# Output of a DFT surrogate for possibly hypothetical materials

[ML-DD-r²SCANH with spin-orbit coupling] H18C13NO3 (Imm2): DD-r2SCANH minimum direct gap minus fundamental gap = 0.056 eV
[ML-DD-r²SCANH with spin-orbit coupling] FrK2As (P63cm): DD-r2SCANH minimum direct gap minus fundamental gap = 0.036 eV
[ML-DD-r²SCANH with spin-orbit coupling] Mg2Ta2AlFeO10 (Cc): DD-r2SCANH minimum direct gap minus fundamental gap = 0.030 eV
[ML-DD-r²SCANH with spin-orbit coupling] KRb2La2YCr6O24 (P-1): DD-r2SCANH minimum direct gap minus fundamental gap = 0.009 eV
[ML-DD-r²SCANH with spin-orbit coupling] LiCu3Re6Sr3S8 (R-3c): DD-r2SCANH minimum direct gap minus fundamental gap = 0.029 eV
[ML-DD-r²SCANH with spin-orbit coupling] Sr3Ag8Te6S10 (P1): DD-r2SCANH minimum direct gap minus fundamental gap = 0.063 eV
[ML-DD-r²SCANH with spin-orbit coupling] Ag4TeS5 (P1): DD-r2SCANH minimum direct gap minus fundamental gap = 0.120 eV
[ML-DD-r²SCANH with spin-orbit coupling] Tl2SbAsSe4 (P-1): DD-r2SCANH minimum direct gap minus fundamental gap = 0.132 eV
[ML-DD-r²SCANH with spin-orbit coupling] Rb5InSe4 (Pmmn): DD-r2SCANH minimum direct gap minus fundamental gap = 0.000 eV
[ML-DD-r²SCANH with spin-orbit coupling] BaRaNbO6 (Cmmm): DD-r2SCANH minimum direct gap minus fundamental gap = 0.040 eV
[ML-DD-r²SCANH with spin-orbit coupling] Cu5Ga3In2O10 (C2221): DD-r2SCANH minimum direct gap minus fundamental gap = 0.302 eV
[ML-DD-r²SCANH with spin-orbit coupling] Y4In3MoO12 (Fmm2): DD-r2SCANH minimum direct gap minus fundamental gap = 0.172 eV
[ML-DD-r²SCANH with spin-orbit coupling] Zn4SnTeSe2O6 (Cmm2): DD-r2SCANH minimum direct gap minus fundamental gap = 0.078 eV
[ML-DD-r²SCANH with spin-orbit coupling] Mg2Zr4GeTeO14 (R3): DD-r2SCANH minimum direct gap minus fundamental gap = 0.064 eV
[ML-DD-r²SCANH with spin-orbit coupling] Ca6P3N (R-3): DD-r2SCANH minimum direct gap minus fundamental gap = 0.054 eV
[ML-DD-r²SCANH] Ac2HfS5 (Pnma): DD-r2SCANH minimum direct gap minus fundamental gap = 0.004 eV
[ML-DD-r²SCANH with spin-orbit coupling] UO3 (Fd-3m): DD-r2SCANH minimum direct gap minus fundamental gap = 0.103 eV
[ML-DD-r²SCANH with spin-orbit coupling] BaLuAuSe3 (Cmcm): DD-r2SCANH minimum direct gap minus fundamental gap = 0.114 eV
[ML-DD-r²SCANH with spin-orbit coupling] CaMoO4 (I-4): DD-r2SCANH minimum direct gap minus fundamental gap = 0.047 eV
[ML-DD-r²SCANH with spin-orbit coupling] Zn5Te4S (R3m): DD-r2SCANH minimum direct gap minus fundamental gap = 0.000 eV
[ML-DD-r²SCANH with spin-orbit coupling] Ba2Te3O10 (C2/m): DD-r2SCANH minimum direct gap minus fundamental gap = 0.152 eV
[ML-DD-r²SCANH with spin-orbit coupling] LiAg3Re6Te3B8 (R-3c): DD-r2SCANH minimum direct gap minus fundamental gap = 0.075 eV
[ML-DD-r²SCANH with spin-orbit coupling] Ca5Sn2N6 (Pbam): DD-r2SCANH minimum direct gap minus fundamental gap = 0.004 eV
[ML-DD-r²SCANH with spin-orbit coupling] pyrochlore Cd2Sb2O7: DD-r2SCANH minimum direct gap minus fundamental gap = 0.102 eV